Approximate values: calculated results with some random noise added.

Applied to sample 3 of Si0.5Ge0.5 contacted by amorphous Ti0.33(Si,Ge)0.67 with the Si atom at site 1 of plane 3 (adjacent to 1 Ge and 3 Si) replaced by Ga, approximate r2SCAN (VASP, unrelaxed) gives the shift of the electron barrier as about 0.64 eV.
[approximate DFT-r2SCAN] The lowest energy found relative to the nearest pair (charge +3, 4.0 Å apart) for the hafnium-vacancy pair (Hf_Y–V_O) in bixbyite Y2O3 is 0.08 eV.
Note that the approximate DFT-r2SCAN valence band offset (Al0.25Ga0.75N less GaN) for the interface of Al0.25Ga0.75N on GaN(0001) is about -0.17 eV.
The segregation energy from the bulk for As substituting for Ge in plane 4 (site 3, 1 Ge and 3 Si neighbors) at the a-Ti0.50(Si,Ge)0.50/Si0.5Ge0.5 interface, sample 2, according to approximate r2SCAN (VASP, unrelaxed, k points: 4), is -0.70 eV.
The approximate DFT-r2SCAN functional places the migration barrier (along [0 1 0]) for interstitial platinum (Pt_i) diffusion in θ-Al2O3 (C2/m, charge state +2) at 1.04 eV.
At the approximate HSE06 + SOC level, the electron barrier from the first layer into the second for the interface of In0.375Ga0.625As0.6875Sb0.3125 with In0.5Al0.5As0.9375Sb0.0625, strained to InP (110) is about 0.4 eV.
For the valence offset (film less substrate) for P-4m2 HgCdTe2(100) [zincblende (110)] on I222 Ag2BaSnS4(001), the approximate r2SCAN+rVV10 with HSE06 band edges value is -0.05 eV.
Turning to the La3Co–HfO2 interface (remark: a learned potential made the glass; doubtful), the approximate r2SCAN with HSE06 band edges hole barrier amounts to 4.6 eV.
